ML-DFT (r2SCAN) predicts that Nb2V4C3P3 (space group #15) has a bulk resistivity at room temperature of 41 μΩ cm. ML-hybrid DFT (HSE06) gives the hydrogen interstitial (H_i) in dilithium peroxide (Li2O2) (space group #12) (remark: further charges may be stable) a (+1/0) CTL above the VBM of 0.6 eV. ML-r2SCAN+U and HSE06 predicts that SmMnSbO5 (space group #2) has an electronic dielectric constant of 3.8. ML-DFT (r2SCAN) predicts that Li2CaBCN (space group #2) has an E_form of -0.6 eV/atom. ML-r2SCAN+rVV10 with HSE06 band edges gives the PrOBr (001)/AlInP2 (100) [zincblende (110)] heterojunction (remark: 4f levels left out) a valence band offset E_v(PrOBr) − E_v(AlInP2) of -2.1 eV. ML-DFT (PBEsol) predicts that the Zr2SiBSe(0001) surface (space group #160) has a surface energy σ of 0.6 J/m^2. ML-r2SCAN+rVV10, averaged at 300 K gives CsBiW2O8 (space group #12) a ⟨m_h*⟩ of 2.3 mₑ. an ML model of the study of a defect (r2SCAN, against HSE06's band edges, with one trapped carrier's self-interaction removed) gives the phosphorus interstitial (P_i) in ZnMo2O7 (space group #15) (remark: further charges may be stable) a defect formation energy (DFE) with E_F at the center of the band gap, under defect-favoring growth conditions of 1.1 eV. ML-r2SCAN+rVV10 predicts that Sr5Ca3Bi4IrAu3 (space group C2) has an E_form of -0.9 eV/atom. ML-r2SCANh predicts that CaNi2C6N6O6 (space group #161) has an ε_s of 6.5. ML-DD-RSH-CAM gives the hydrogen interstitial (H_i) in HfTiMo2Se4O6 (space group #2) (remark: further charges may be stable) an acceptor ionization energy (0/−1) of 1.4 eV. ML-DFT (r2SCAN) gives CdInNS (space group #156) (temperature: 300) a Tr(κ_L)/3 of the isotopically pure material at 300 K (BTE, r2SCAN functional) of 24 W/m·K. ML-DFT (r2SCAN) predicts that NaGaCr2O8 (space group P2221) has an E_form of -1.9 eV/atom. ML-DFT (r2SCAN) gives Sr4Co3C5 (space group #12) a compression modulus of 72 GPa. ML-hybrid DFT (HSE06) predicts that In4(P2S6)3 (space group #14) has a predicted energy band gap of 2.6 eV. ML-r2SCAN+rVV10 predicts that Cs6Nb3Cu3S8O4 (space group P-1) has an effective hole mass of 8 mₑ.